Surrogate-model predictions

The Li_Hf-Lu_Hf complex in monoclinic HfO2 (P21/c) was studied in ML-predicted HSE06, where its complex binding energy, Li_Hf(+1) + Lu_Hf(+1) → Li_Hf–Lu_Hf(+2) equals 0.83 eV.
As interstitial, q = -1 in SiC (4H) was studied in estimated r2SCAN, where its long-range migration barrier equals 1.79 eV.
Within ML-estimated HSE06, the In-on-Al substitution directly beside a single Li atom replacing Al in wurtzite AlN is found to have a binding energy with the Fermi level at mid-gap of 0.02 eV.
The Mg_Ga substitutional defect with one Ni atom in an interstitial position as its nearest neighbour in wurtzite GaN (P63mc) was studied in ML-HSE06, where its binding energy with the Fermi level at the valence band's top equals 1.36 eV.
The La_Zr-O_i pair in HfZrO4 (Pc) (an ordered alloy) was studied in ML-HSE06 (remark: shallow levels aren't counted), where its transition level above valence band (+2/+1) equals 0.65 eV.
Cd on the In site paired with a In vacancy in the -4 charge state in In2O3 (Ia-3) (bixbyite) was studied in ML-predicted HSE06, where its diffusion barrier equals 2.1 eV.
Nb substituting for Si paired with interstitial F in alpha-quartz SiO2 (P3221) was studied in ML-estimated HSE06, where its charge-conserving binding energy for Nb_Si(0) + F_i(-1) → Nb_Si–F_i(-1) equals 0.81 eV.
Vacancy-mediated S diffusion in GeO2 (P42/mnm) (rutile, on O's site, paired with a vacancy of O, charge +2) was studied in ML-estimated HSE06, where its diffusion barrier equals 2.58 eV.
Within ML-estimated HSE06, Be at an Al site next to an In_Al substitution in α-Al2O3 (remark: shallow levels aren't counted) is found to have a thermodynamic charge transition level (+1/0) from the valence band of 0.88 eV.
One Cu atom in place of a host Zn atom paired with the Cu_Zn substitutional defect at nearest-neighbour distance in wurtzite ZnO was studied in surrogate HSE06, where its binding energy for all-neutral constituents equals 0.19 eV.
Ag_i in charge state +2 in Si (Fd-3m) (diamond-cubic) was studied in surrogate r2SCAN, where its migration barrier equals 0.66 eV.
Substitutional B on the C sublattice next to Cu replacing a C atom in diamond was studied in ML-HSE06 (remark: shallow levels aren't counted), where its ε(0/-1) above the valence band maximum equals 1.89 eV.
The nearest-neighbour configuration of the W-on-Zr substitution and Ga at a site normally held by Zr in m-ZrO2 was studied in ML-HSE06, where its pair binding energy (Ga_Zr(0) + W_Zr(+2) → Ga_Zr–W_Zr(+2)) equals 0.37 eV.